Estimates for ideal, clean interfaces

* film of P-3m1 HfTe2(0001) on I4/mmm Ca4Sb2O(001): ML-predicted r2SCAN+rVV10 (remark: this method failed a lab check: work of separation) work of separation W_sep 0.43 J/m²
* film of P63/mmc ZrNi3(10-10) on I-42d SiO2(101): ML-predicted r2SCAN+rVV10 (remark: this method failed a lab check: work of separation) work of separation W_sep 2.58 J/m²
* film of P-421c Pd4S(001) on Fd-3m HfW2(100): ML-predicted r2SCAN+rVV10 work of separation W_sep 5.6 J/m²
* film of Pm-3m ZrIr3(110) on C2/m Ga2O3(100): ML-predicted r2SCAN+rVV10 (remark: this method failed a lab check: work of separation) work of separation W_sep 1.63 J/m²
* film of Cmcm SrSn(010) on Cmce Ga(100): ML-predicted r2SCAN+rVV10 work of separation W_sep 1.1 J/m²
* Fm-3m LiF(100) on Fm-3m BaTe(100): ML-predicted r2SCAN+rVV10 work of separation W_sep 0.28 J/m²
* film of Fm-3m Na2O(110) on P63/mmc SrAgP(10-10): ML-predicted r2SCAN+rVV10 work of separation W_sep 0.66 J/m²
* film of P63/mmc Nb2AlC(0001) on C2/m BiS2(110): ML-predicted r2SCAN+rVV10 (remark: this method failed a lab check: work of separation) work of separation W_sep 3.83 J/m²
* I41/amd Mo2N(100) on Cmc21 MoP2(111): ML-predicted r2SCAN+rVV10 work of separation W_sep 3.1 J/m²
* Ba(110) on Al-ended Ti2AlN(0001) (211 MAX structure): ML-predicted r2SCAN+rVV10 (remark: this method has passed no lab check, and failed one on pairs that react) work of separation W_sep 1.51 J/m²
* film of Imma Zn2SnO4(100) [spinel (110)] on Fm-3m PbS(110): ML-predicted r2SCAN+rVV10 work of separation W_sep 1.34 J/m²
* Pnma Ir2Si(100) on Fm-3m Al(100): ML-predicted r2SCAN+rVV10 work of separation W_sep 4.94 J/m²
* film of Fm-3m Al(110) on Im-3m W(111): ML-predicted r2SCAN+rVV10 work of separation W_sep 4.77 J/m²
* Al(001)–MoB2(01−12) interface: ML-predicted r2SCAN+rVV10 (remark: this method has passed no lab check, and failed one on pairs that react) work of separation W_sep 3.28 J/m²
* film of Pm-3m ZrRu(100) on I-42d CuAlS2(110): ML-predicted r2SCAN+rVV10 (remark: this method failed a lab check: work of separation) work of separation W_sep 2.33 J/m²
* film of Cmcm Al2TiO5(010) on Pnma MoO3(100): ML-predicted r2SCAN+rVV10 work of separation W_sep 0.23 J/m²
* film of P42/mnm V8N(100) on P63/mcm Zr5Al3C(0001): ML-predicted r2SCAN+rVV10 work of separation W_sep 4.12 J/m²
* film of R-3m LaCuO2(11-20) on I4/mmm Th2N2Te(101): ML-predicted r2SCAN+rVV10 work of separation W_sep 0.97 J/m²
* film of Pa-3 PtAs2(100) on F-43m VFeSb(100): ML-predicted r2SCAN+rVV10 work of separation W_sep 2.89 J/m²
* film of P-3m1 La2O3(0001) on Fm-3m AgBr(110): ML-predicted r2SCAN+rVV10 work of separation W_sep 0.76 J/m²
* Fm-3m Au(110) on Pca21 HfO2(110): ML-predicted r2SCAN+rVV10 (remark: this method failed a lab check: work of separation) work of separation W_sep 1.17 J/m²
* Pnma Na2S5(110) on Pnma LaLuO3(001): ML-predicted r2SCAN+rVV10 work of separation W_sep 0.79 J/m²
* Ga(010)–SrVO3(110) interface: ML-predicted r2SCAN+rVV10 (remark: this method has passed no lab check, and failed one on pairs that react) work of separation W_sep 0.99 J/m²
* film of I4/mmm Ca4As2O(001) on P3121 Te(10-10): ML-predicted r2SCAN+rVV10 work of separation W_sep 0.78 J/m²
* film of C2/m TaTe2(20-1) on Cmcm FeAl6(001): ML-predicted r2SCAN+rVV10 work of separation W_sep 0.88 J/m²
* film of Pca21 HfO2(210) on Cmc21 Si2N2O(100): ML-predicted r2SCAN+rVV10 work of separation W_sep 3.31 J/m²
* Nb(110)–YAlO3(100) interface: ML-predicted r2SCAN+rVV10 (remark: this method failed a lab check: a work of adhesion's change between two substrates) work of separation W_sep 1.89 J/m²
* film of Cmcm FeAl6(001) on Cmmm Ta5B6(010): ML-predicted r2SCAN+rVV10 work of separation W_sep 4 J/m²
* Pb(001) on ZnAl2O4(001) (spinel structure): ML-predicted r2SCAN+rVV10 (remark: this method failed a lab check: a work of adhesion's change between two substrates) work of separation W_sep 0.41 J/m²
* film of Fm-3m HfN(100) on I4/mmm Pr2O2Te(101): ML-predicted r2SCAN+rVV10 (remark: this method failed a lab check: work of separation) work of separation W_sep 0.92 J/m²
* film of Im-3m Mo(110) on Cmc21 Ge2ON2(100): ML-predicted r2SCAN+rVV10 (remark: this method failed a lab check: work of separation) work of separation W_sep 3.38 J/m²
* film of P-3m1 Ag2F(01-11) on Fm-3m Rb2TeCl6(110): ML-predicted r2SCAN+rVV10 (remark: this method failed a lab check: work of separation) work of separation W_sep 0.35 J/m²